As4GeSnZn2 in Pc, #7, Sn-on-As antisite defect by ML-DD-RSH-CAM (remark: further charges may be stable) -> transition level above valence band (+1/0) 0.07 eV
BeNi3Ge2 (beryllium nickel germanide) in P63/mmc, #194 by ML-r2SCAN -> bulk modulus 168 GPa
amorphous Si34N22H44 at 2.211 g/cm³ by ML-r2SCAN+rVV10 (remark: a learned potential made the glass) -> formation energy -0.38 eV/atom
S3SeZn4 in R3m, #160, P-on-S substitution by ML-HSE06 (remark: further charges may be stable) -> transition level above valence band (0/-1) 0.45 eV